Approximate values: calculated results with some random noise added.

If you need the barrier height for electrons going from Bi₂TeO₆ to CdCN₂ for R-3m CdCN2(01-12) on Cmce Bi2TeO6(010), approximate r²SCAN+rVV10 with HSE06 band edges gives 1.9 eV.
Result for P-3m1 HfSe₂ (0001) with a R-3m Bi₂Se₃ (0001) overlayer, approximate r²SCAN+rVV10 with HSE06 band edges level, barrier height for electrons going from HfSe₂ to Bi₂Se₃: about -0.61 eV.
Next is Pm-3m LaAlO₃ (110) with a Pnma GaO₂H (100) overlayer, where approximate r²SCAN+rVV10 with HSE06 band edges puts the barrier height for electrons going from LaAlO₃ to GaO₂H at about -0.61 eV.
[approximate r²SCAN+rVV10 with HSE06 band edges] The barrier height for electrons going from SiO₂ to PbZrO₃ for P4₁2₁2 SiO₂ (100) with a Pbam PbZrO₃ (100) overlayer is -0.49 eV.
